Output of a DFT surrogate for possibly hypothetical materials (not first-principles results).

formula & space group & system & theory & remark & result \\
\hline
amorphous Mg96Si4 oxide & - & - & ML-r2SCAN & a learned potential made the glass & total dielectric constant (electronic + ionic) 9.7 \\
Pt (111)–monolayer HfSe₂ interface & - & - & ML-r2SCAN+rVV10 with HSE06 band edges & this method failed a lab check & n-type Schottky barrier 0.49 eV \\
B₂Bi₂CaS₈Sr & P1̄, #2 & - & ML-r2SCAN and r2SCAN+rVV10 & - & electronic contribution to the dielectric constant 6.68 \\
GdInO₁₃Te₅ & P1, #1 & - & ML-r2SCAN+rVV10 & - & effective mass of electrons 1.49 mₑ \\
C₈H₂₀O₂Ga₂ & P1̄, #2 & - & ML-r2SCAN+rVV10 & - & effective mass of electrons 1.09 mₑ \\
Os₂SnSr₂ & P4/mbm, #127 & (110) face & ML-r2SCAN & - & E_vac − E_F 2.74 eV \\
Rh₃Ti₄ & R3̄, #148 & (112̄0) face & ML-r2SCAN & - & E_vac − E_F 3.95 eV \\
Er₃Ga₄Ir₄ & C2/m, #12 & - & ML-PBEsol & 4f levels left out & estimated VBM–CBM gap 0.00 eV \\